the crystalline MoV–amorphous HfSiO₄ interface was studied in ML-r²SCAN (remark: a learned potential made the glass; this method failed a lab check), where its effective metal work function equals 4.21 eV.
Sb3Al on amorphous HfSiO4 was studied in ML-r²SCAN (remark: a learned potential made the glass; this method failed a lab check), where its effective metal work function equals 4.21 eV.
Within ML-r²SCAN, the Pt₃Lu–amorphous HfO₂ interface (remark: a learned potential made the glass; this method failed a lab check) is found to have an effective metal work function of 4.44 eV.
Within ML-r²SCAN, the Sr₃Hf–amorphous Al₂O₃ interface (remark: a learned potential made the glass; this method failed a lab check) is found to have an effective metal work function of 3.28 eV.
the CrIn–amorphous HfO₂ interface was studied in ML-r²SCAN (remark: a learned potential made the glass; this method failed a lab check), where its effective metal work function equals 4.01 eV.
Within ML-r²SCAN, the crystalline TiW–amorphous ZrO₂ interface (remark: a learned potential made the glass; this method failed a lab check) is found to have an effective metal work function of 3.72 eV.
the PtRe–amorphous SiO₂ interface was studied in ML-r²SCAN (remark: a learned potential made the glass; this method failed a lab check), where its effective metal work function equals 4.74 eV.
the Pt₃Nb–amorphous HfO₂ interface, with 4.5 interfacial O atoms per nm² was studied in ML-r²SCAN (remark: a learned potential made the glass; this method failed a lab check), where its effective metal work function equals 5.16 eV.
the MnSi₃–amorphous SiO₂ interface was studied in ML-r²SCAN (remark: a learned potential made the glass; this method failed a lab check), where its effective metal work function equals 4.32 eV.
Within ML-r²SCAN, the AgSi–amorphous HfO₂ interface (remark: a learned potential made the glass; this method failed a lab check) is found to have an effective metal work function of 3.90 eV.
Within ML-r²SCAN, crystalline HfMoC2 on amorphous ZrO2 with 2 O/nm² between them (remark: a learned potential made the glass; this method failed a lab check) is found to have an effective metal work function of 3.66 eV.
the MoSi–amorphous HfO₂ interface was studied in ML-r²SCAN (remark: a learned potential made the glass; this method failed a lab check), where its effective metal work function equals 4.03 eV.
the Ti₃In–amorphous HfO₂ interface was studied in ML-r²SCAN (remark: a learned potential made the glass; this method failed a lab check), where its effective metal work function equals 3.61 eV.
the YTc–amorphous ZrO₂ interface was studied in ML-r²SCAN (remark: a learned potential made the glass; this method failed a lab check), where its effective metal work function equals 3.55 eV.
Within ML-r²SCAN, the crystalline LuC–amorphous HfO₂ interface (remark: a learned potential made the glass; this method failed a lab check) is found to have an effective metal work function of 3.50 eV.
the Tc₃Ni–amorphous HfSiO₄ interface, with 4.5 interfacial O atoms per nm² was studied in ML-r²SCAN (remark: a learned potential made the glass; this method failed a lab check), where its effective metal work function equals 5.02 eV.
Within ML-r²SCAN, the largely disordered LuHf–amorphous Al₂O₃ interface, with 4.5 interfacial O atoms per nm² (remark: a learned potential made the glass; this method failed a lab check) is found to have an effective metal work function of 3.27 eV.
Within ML-r²SCAN, the Al₃Mn–amorphous HfO₂ interface, with 4.5 interfacial O atoms per nm² (remark: a learned potential made the glass; this method failed a lab check) is found to have an effective metal work function of 3.54 eV.
Within ML-r²SCAN, Nb3Tl on amorphous ZrO2 with 2 O/nm² between them (remark: a learned potential made the glass; this method failed a lab check) is found to have an effective metal work function of 3.97 eV.
Within ML-r²SCAN, HfSn on amorphous SiO2 (remark: a learned potential made the glass; this method failed a lab check) is found to have an effective metal work function of 4.23 eV.
Within ML-r²SCAN, the RuSr–amorphous Al₂O₃ interface, with 7 interfacial O atoms per nm² (remark: a learned potential made the glass; this method failed a lab check) is found to have an effective metal work function of 3.37 eV.
Within ML-r²SCAN, the Tl₃Hf–amorphous ZrO₂ interface (remark: a learned potential made the glass; this method failed a lab check) is found to have an effective metal work function of 3.70 eV.
Within ML-r²SCAN, the crystalline MgNb–amorphous ZrO₂ interface, with 2 interfacial O atoms per nm² (remark: a learned potential made the glass; this method failed a lab check) is found to have an effective metal work function of 3.51 eV.
Within ML-r²SCAN, the largely disordered CuNb–amorphous ZrO₂ interface (remark: a learned potential made the glass; this method failed a lab check) is found to have an effective metal work function of 3.78 eV.
crystalline Mo3VN4 on amorphous HfO2 was studied in ML-r²SCAN (remark: a learned potential made the glass; this method failed a lab check), where its effective metal work function equals 4.00 eV.
the Co₃Nb–amorphous HfO₂ interface, with 7 interfacial O atoms per nm² was studied in ML-r²SCAN (remark: a learned potential made the glass; this method failed a lab check), where its effective metal work function equals 4.72 eV.
Within ML-r²SCAN, the CoRe–amorphous ZrO₂ interface, with 4.5 interfacial O atoms per nm² (remark: a learned potential made the glass; this method failed a lab check) is found to have an effective metal work function of 4.69 eV.
the crystalline MoCoN₂–amorphous Al₂O₃ interface, with 2 interfacial O atoms per nm² was studied in ML-r²SCAN (remark: a learned potential made the glass; this method failed a lab check), where its effective metal work function equals 4.65 eV.
the Nb₃Hf–amorphous Al₂O₃ interface was studied in ML-r²SCAN (remark: a learned potential made the glass; this method failed a lab check), where its effective metal work function equals 3.78 eV.
the Os₃V–amorphous SiO₂ interface was studied in ML-r²SCAN (remark: a learned potential made the glass; this method failed a lab check), where its effective metal work function equals 4.39 eV.
Within ML-r²SCAN, the largely disordered BeIr–amorphous HfO₂ interface (remark: a learned potential made the glass; this method failed a lab check) is found to have an effective metal work function of 4.34 eV.
Within ML-r²SCAN, crystalline Mg on amorphous Al2O3 (remark: a learned potential made the glass; this method failed a lab check) is found to have an effective metal work function of 3.36 eV.